Estimates, from a fitted model

Columns: ML-estimated static dielectric constant; ML-estimated shear modulus [GPa]; ML-estimated thermal conductivity [W/(m K)]; ML-estimated bulk modulus [GPa]
Sb₀.₀₆P₀.₉₄: 14.6, 22.8, 7.4, 27.3
Co₁.₈GeNa₀.₂O₇Tm₂: 14.1, 66, 2.5, 158
Ba₂Sr₀.₁Mg₀.₉TeO₆: 13.6, 77, 4.0, 129
As₃CdCsS₉: 10.1, 10.5, 0.9, 18.1
Ba₂Br₂LaO₅Ta: 18.7, 30.9, 1.2, 55
Eu₃H₁₁V: 10.8, 28.0, 4.1, 37.4
O₁₃SrTa₃Y₃: 22.8, 79, 1.5, 149
Se2As2O9: 8.5, 31.3, 4.2, 46.0